Learned estimates of DFT results for known or invented materials (not first-principles results)

BP(110) covered by ScB$_{2}$
functional: ML-r2SCAN with HSE06 band edges
remark: this method failed a lab check
electron barrier: 1.31 eV

ScAu on AlSb(110)
functional: ML-r2SCAN with HSE06 band edges
remark: this method failed a lab check
electron barrier: 0.77 eV

GaN(0001) covered by RhGa
functional: ML-r2SCAN with HSE06 band edges
remark: this method failed a lab check
electron barrier: 0.91 eV

Si(111) covered by LaPd$_{5}$, with Zr segregated at the interface
functional: ML-r2SCAN with HSE06 band edges
remark: this method failed a lab check
electron barrier: 0.52 eV

O-terminated diamond(100) covered by YGe
functional: ML-r2SCAN with HSE06 band edges
remark: this method failed a lab check
electron barrier: 3.88 eV

InAlAs$_{2}$(110) covered by V$_{3}$Pd
functional: ML-r2SCAN with HSE06 band edges
remark: this method failed a lab check
electron barrier: 0.47 eV

SiGe(100) covered by TaAl$_{3}$
functional: ML-r2SCAN with HSE06 band edges
remark: this method failed a lab check
electron barrier: 0.55 eV

NbRh3 on Si(110)
functional: ML-r2SCAN with HSE06 band edges
remark: this method failed a lab check
electron barrier: 0.63 eV

CdS(000$\bar{1}$) covered by TaPt$_{2}$
functional: ML-r2SCAN with HSE06 band edges
remark: this method failed a lab check
electron barrier: 0.53 eV

GaP(110) covered by MgGa$_{2}$
functional: ML-r2SCAN with HSE06 band edges
remark: this method failed a lab check
electron barrier: 1.27 eV

La3Sn7 on 4H-SiC(000-1)
functional: ML-r2SCAN with HSE06 band edges
remark: this method failed a lab check
electron barrier: 2.44 eV

GaAs(100) covered by MoNi$_{4}$
functional: ML-r2SCAN with HSE06 band edges
remark: this method failed a lab check
electron barrier: 0.72 eV

Ge(110) covered by PdGe
functional: ML-r2SCAN with HSE06 band edges
remark: this method failed a lab check
electron barrier: 0.65 eV

H-terminated diamond(110) covered by Ca$_{2}$N
functional: ML-r2SCAN with HSE06 band edges
remark: this method failed a lab check
electron barrier: 4.05 eV

ErH2/Ge(001)
functional: ML-r2SCAN with HSE06 band edges
remark: this method failed a lab check; 4f levels left out
electron barrier: 0.29 eV

Ge(100) covered by Ti$_{2}$Pd
functional: ML-r2SCAN with HSE06 band edges
remark: this method failed a lab check
electron barrier: 0.45 eV